Estimates, from a fitted model

Columns: ML-estimated Debye temperature [K]; ML-estimated volume per atom [Å³]
Ti5Ni0.4Sb2.6 (I4/mcm) 330 18.45
AlV2N 670 11.56
Lu2Ti 210 25.2
ZrCuO3 450 11.85
GdCu4Ag 270 15.27
LaP3 310 21.5
Na0.6Co0.8Ni0.2O2 420 10.76
MnCo2B2 590 8.83